Calculated results with some random noise added

alpha-gallium nitride, Mg-Ca pair (Mg_Ga–Ca_Ga); approximate HSE06; binding energy (positive if they attract) (between neutral defects) 0.62 eV
wurtzite aluminum nitride (P6₃mc), vacancy-C pair (v_Al–C_N); approximate HSE06 (remark: C_N–v_Al(-4) may not be converged; C_N–v_Al can rearrange into a lower defect; v_Al can rearrange into a lower defect); binding energy (positive if they attract) (C_N(-1) + v_Al(-3) → C_N–v_Al(-4)) -1.76 eV
zinc-blende GaAs (F-43m), In on Ga's site next to N on As's site; approximate HSE06; binding energy (positive if they attract) (between neutral defects) 0.26 eV
wurtzite ZnO (P63mc), F on O's site next to Mg on Zn's site; approximate HSE06; binding energy (positive if they attract) (Fermi level at the conduction band's bottom) 0.19 eV
2H-tungsten diselenide, Ta-N pair (Ta_W–N_Se); approximate HSE06; binding energy (positive if they attract) (between neutral defects) 0.42 eV
ZB indium phosphide, vacancy-S pair (v_P–S_P); approximate HSE06 (remark: the host may rearrange around S_P–v_P(0)); binding energy (positive if they attract) (between neutral defects) 0.32 eV
monoclinic hafnium oxide (P2₁/c), Li-Zr pair (Liᵢ–Zr_Hf); approximate HSE06 (remark: some electrons of Zr_Hf–Li_i(-1) may be the host's own; some electrons of Li_i(-1) may be the host's own); binding energy (positive if they attract) (Fermi level at the conduction band's bottom) 0.44 eV
molybdenite (molybdenum disulfide) (P6₃/mmc), Se-P pair (Se_S–P_S); approximate HSE06 (remark: P_S–Se_S(-1) has its parts in two layers); binding energy (positive if they attract) (between neutral defects) 0.03 eV
diamond (carbon), P–vacancy pair (v_C–P_C); approximate HSE06; binding energy (positive if they attract) (Fermi level at the conduction band's bottom) 9.08 eV
alpha-germanium, F-B pair (Fᵢ–B_Ge); approximate HSE06; binding energy (positive if they attract) (Fermi level at mid-gap) 0.34 eV
bixbyite In2O3 (Ia-3), Hf on In's site next to interstitial F; approximate HSE06 (remark: Hf_In–F_i can rearrange into a lower defect; F_i can rearrange into a lower defect); binding energy (positive if they attract) (Fermi level at the conduction band's bottom) 0.69 eV
4H-silicon carbide, P-As pair (P_Si–As_Si); approximate HSE06; binding energy (positive if they attract) (As_Si(+1) + P_Si(+1) → As_Si–P_Si(+2)) -0.14 eV
monoclinic gallium oxide, Zn-S pair (Zn_Ga–S_O); approximate HSE06 (remark: S_O(+4) may not be converged; the host may rearrange around S_O(+4)); binding energy (positive if they attract) (S_O(+4) + Zn_Ga(-1) → S_O–Zn_Ga(+3)) 2.33 eV
zinc-blende SiGe (F-43m), As on Si's site next to a vacancy of Ge, an ordered alloy; approximate HSE06 (remark: As_Si–v_Ge(0) can rearrange into a lower defect; v_Ge(0) can rearrange into a lower defect); binding energy (positive if they attract) (between neutral defects) 1.59 eV
α-Al2O3 (R-3c), Ge on Al's site next to Mg on Al's site; approximate HSE06; binding energy (positive if they attract) (Ge_Al(+1) + Mg_Al(-1) → Ge_Al–Mg_Al(0)) 0.23 eV
InGaZnO4 (P2/m), N on O's site next to a vacancy of O, an ordered alloy; approximate HSE06; binding energy (positive if they attract) (between neutral defects) 0.74 eV